Estimated by a model fitted to DFT

With estimated r2SCAN+rVV10, we obtain for iron(110) in contact with Ti-terminated Ti2AlC(0001) (remark: this method has passed no lab check, and failed one on pairs that react) an interface separation energy of 4.76 J/m2.
With estimated r2SCAN+rVV10, we obtain for tetragonal SrNb4O6(001)/hexagonal cobalt(0001) a work of separation per unit area of 1.63 J/m2.
With estimated r2SCAN+rVV10, we obtain for Im-3m W(100) on F-43m LiZnN(100) (remark: this method failed a lab check: work of separation) a work of separation per unit area of 3.03 J/m2.
With estimated r2SCAN+rVV10, we obtain for titanium disilicide (111) (Fddd)/orthorhombic molybdenum digermanide (001) a work of separation per unit area of 3.22 J/m2.